{"formula": "SrCrP2O7", "sg": "P21/c", "xc": "ML-r2SCAN+U shifted to the HSE06 gap", "lowest photon energy with direct absorption coefficient α_dir ≥ 1 μm⁻¹ [eV]": 4.61}
{"formula": "PbBeO3", "sg": "Cmcm", "xc": "ML-r2SCAN+U shifted to the HSE06 gap", "lowest photon energy with direct absorption coefficient α_dir ≥ 1 μm⁻¹ [eV]": 2.06}
{"formula": "TlOsH2Cl8", "sg": "C2/m", "xc": "ML-r2SCAN+rVV10 shifted to the HSE06 gap", "lowest photon energy with direct absorption coefficient α_dir ≥ 1 μm⁻¹ [eV]": 1.87}
{"formula": "WScLaF12", "sg": "Cc", "xc": "ML-r2SCAN+rVV10 shifted to the HSE06 gap", "lowest photon energy with direct absorption coefficient α_dir ≥ 1 μm⁻¹ [eV]": 6.18}
{"formula": "K2PbBr6", "sg": "P21/c", "xc": "ML-r2SCAN+rVV10 shifted to the HSE06 gap", "lowest photon energy with direct absorption coefficient α_dir ≥ 1 μm⁻¹ [eV]": 1.93}
{"formula": "C6H7O3F", "sg": "P1", "xc": "ML-r2SCAN+rVV10 shifted to the HSE06 gap", "lowest photon energy with direct absorption coefficient α_dir ≥ 1 μm⁻¹ [eV]": 5.58}
{"formula": "NaSrYBr6", "sg": "P-31c", "xc": "ML-r2SCAN+rVV10 shifted to the HSE06 gap", "lowest photon energy with direct absorption coefficient α_dir ≥ 1 μm⁻¹ [eV]": 5.62}
{"formula": "lithium orthozirconate (Li4ZrO4)", "sg": "P-1", "xc": "ML-r2SCAN shifted to the HSE06 gap", "lowest photon energy with direct absorption coefficient α_dir ≥ 1 μm⁻¹ [eV]": 6.34}
{"formula": "C8Ag10Mn3Br8O10", "sg": "P-1", "xc": "ML-r2SCAN+rVV10 shifted to the HSE06 gap", "lowest photon energy with direct absorption coefficient α_dir ≥ 1 μm⁻¹ [eV]": 3.26}
{"formula": "GaScO3", "sg": "P-1", "xc": "ML-r2SCAN shifted to the HSE06 gap", "lowest photon energy with direct absorption coefficient α_dir ≥ 1 μm⁻¹ [eV]": 5.45}
{"formula": "SnSi2Se6", "sg": "C2/c", "xc": "ML-r2SCAN+rVV10 shifted to the HSE06 gap", "lowest photon energy with direct absorption coefficient α_dir ≥ 1 μm⁻¹ [eV]": 2.09}
{"formula": "C16H13BrO", "sg": "P-1", "xc": "ML-r2SCAN shifted to the HSE06 gap+SOC", "lowest photon energy with direct absorption coefficient α_dir ≥ 1 μm⁻¹ [eV]": 3.45}
{"formula": "Cs3Rb2LiBi2Se6", "sg": "P213", "xc": "ML-r2SCAN+rVV10 shifted to the HSE06 gap", "lowest photon energy with direct absorption coefficient α_dir ≥ 1 μm⁻¹ [eV]": 2.85}
{"formula": "Cu9Ni3Se3O22", "sg": "C222", "xc": "ML-r2SCAN+U shifted to the HSE06 gap", "lowest photon energy with direct absorption coefficient α_dir ≥ 1 μm⁻¹ [eV]": 1.77}
{"formula": "Si18H24N2O4Sc", "sg": "P-1", "xc": "ML-r2SCAN+rVV10 shifted to the HSE06 gap", "lowest photon energy with direct absorption coefficient α_dir ≥ 1 μm⁻¹ [eV]": 2.39}
{"formula": "BeSc2Se4", "sg": "P6122", "xc": "ML-r2SCAN shifted to the HSE06 gap", "lowest photon energy with direct absorption coefficient α_dir ≥ 1 μm⁻¹ [eV]": 2.21}
{"formula": "Pa(SO4)2Br", "sg": "P-3m1", "xc": "ML-r2SCAN shifted to the HSE06 gap", "lowest photon energy with direct absorption coefficient α_dir ≥ 1 μm⁻¹ [eV]": 2.65}
{"formula": "BaCeN2", "sg": "P63/mmc", "xc": "ML-r2SCAN shifted to the HSE06 gap", "lowest photon energy with direct absorption coefficient α_dir ≥ 1 μm⁻¹ [eV]": 1.70}
{"formula": "Rb2Tl4H3Se3Br3", "sg": "Cm", "xc": "ML-r2SCAN+rVV10 shifted to the HSE06 gap", "lowest photon energy with direct absorption coefficient α_dir ≥ 1 μm⁻¹ [eV]": 2.14}
{"formula": "BaCa7Mn3Zr5O24", "sg": "Cm", "xc": "ML-r2SCAN+U shifted to the HSE06 gap", "lowest photon energy with direct absorption coefficient α_dir ≥ 1 μm⁻¹ [eV]": 3.43}
{"formula": "Cs5AuI4", "sg": "I4/m", "xc": "ML-r2SCAN+rVV10 shifted to the HSE06 gap", "lowest photon energy with direct absorption coefficient α_dir ≥ 1 μm⁻¹ [eV]": 4.13}
{"formula": "Tl9GdSi4S12", "sg": "C2", "xc": "ML-r2SCAN shifted to the HSE06 gap", "lowest photon energy with direct absorption coefficient α_dir ≥ 1 μm⁻¹ [eV]": 2.69}
{"formula": "bismuth oxide fluoride (BiOF)", "sg": "P63mc", "xc": "ML-r2SCAN+rVV10 shifted to the HSE06 gap", "lowest photon energy with direct absorption coefficient α_dir ≥ 1 μm⁻¹ [eV]": 4.58}
{"formula": "RaZrF6", "sg": "Cmme", "xc": "ML-r2SCAN shifted to the HSE06 gap", "lowest photon energy with direct absorption coefficient α_dir ≥ 1 μm⁻¹ [eV]": 8.95}